{"formula": "PbP10O15", "sg": "Cmce", "xc": "ML-r²SCAN+U", "remark": "without LO-TO splitting", "highest zone-center phonon [cm-1]": 1178}
{"formula": "BaNi2Cr2O9", "sg": "Cmc21", "case": "Cr vacancy (V_Cr)", "xc": "ML-DD-RSH-CAM", "remark": "further charges may be stable", "transition level above valence band (+1/0) [eV]": 2.49}
{"formula": "P2O5", "sg": "P4mm", "xc": "ML-HSE", "estimated band gap [eV]": 6.83}
{"formula": "K2NaTiF6", "sg": "Immm", "xc": "ML-r²SCAN+U", "shear modulus [GPa]": 23.2}